According to ML-r2SCAN+rVV10, InGaAs2(112) [zincblende (110)] on top of GaAs(100), lattice match 2 (remark: this method failed a lab check) has a work of separation of 1.19 J/m².